This document contains no calculations or measurements, only machine-learned estimates of what each named method would give. Some random noise has been added.

We report the ML-estimated HSE06 complex binding energy (sum of the two neutral formation energies minus that of the neutral pair) for the nearest-neighbour pair of the Ti-on-Si substitution and the Sc-on-Si substitution in Si (Fd-3m) as 2.43 eV.
For a system consisting of Cu(111) deposited over 4.9e14 atoms/cm² of H on B-ended aluminium diboride-type ZrB2(0001) (remark: not checked against measurements), the ML-estimated r2SCAN work of separation (relaxed, with the impurity staying on whichever surface gives the lower energy) is 2.0 J/m2.
Based on ML-estimated r2SCAN, the dopant segregation energy (positive if the dopant prefers the semiconductor interior to every interface site) for an interface between Cr3Ge and SiGe(001) containing Zn on a host lattice site (remark: an idealized interface) is estimated at -1.4 eV.
In the ML-estimated r2SCAN description of Ru(0001) on Ta2C(01-12) (anti-CdI2 structure) with 5.5 atoms of N per square nanometre between them (remark: not checked against measurements), the work of separation after relaxation is 2.74 J/m2.
The predicted dopant segregation energy (best interface site relative to the semiconductor interior, negative if the interface is preferred) for an interstitial Sc atom at the Si(111) face beneath a layer of Cr (remark: an idealized interface), using ML-estimated r2SCAN, is -2.64 eV.
The table lists the ML-estimated HSE06 neutral binding energy (referenced to the two isolated neutral defects, positive if pairing is favoured) for the first-neighbour pair formed by an extra W atom between lattice sites and an interstitial Hf atom in SrTiO3 as 0.7 eV.
Here the relaxed separation work for Ag(111) deposited over 10.8 atoms/nm² of P on B-ended TiB2(0001) (aluminium diboride structure) (remark: not checked against measurements) is given by ML-estimated r2SCAN as 0.94 J/m2.
At the ML-estimated r2SCAN+rVV10 level, the relaxed work of separation for a film of Mo(110) on Mo-ended cubic perovskite-type SrMoO3(001) with 12.7 atoms of S per square nanometre at the interface (remark: this method has passed no lab check, and failed one on pairs that react) is 1.3 J/m².
Entry for the Gd (hcp)/Si(001) heterointerface hosting an extra Li atom between lattice sites (remark: an idealized interface): ML-estimated r2SCAN segregation energy (minimum dopant energy over interface sites minus its energy within the semiconductor) = about -0.01 eV.
